Estimated by a model fitted to DFT

Crystal; Theory; Remark; Work of separation W_sep [J m⁻²]
Pm-3m TmAu(100) on Fm-3m Yb(100); ML-r2SCAN+rVV10; -; 2.52
Mo3Si (100) on top of V3B4 (001); ML-r2SCAN+rVV10; -; 5.05
AgLaOS (102) on top of SrMg2Sb2 (0001); ML-r2SCAN+rVV10; -; 1.05
hexagonal BN (0001) on top of BaGeO3 (001); ML-r2SCAN+rVV10; -; 0.43
Fd-3m Ag2MoO4(110) on Fm-3m NaF(100); ML-r2SCAN+rVV10; -; 0.42
Ru2B3 (10-12) on top of tetragonal GeO2 (100); ML-r2SCAN+rVV10; this method failed a lab check: work of separation; 1.64
R-3 Ba2BiSbO6(01-12) on Pm-3m KMnF3(100); ML-r2SCAN+rVV10; -; 1.44
TiC (100) on top of Y5Ge3 (10-10); ML-r2SCAN+rVV10; -; 2.13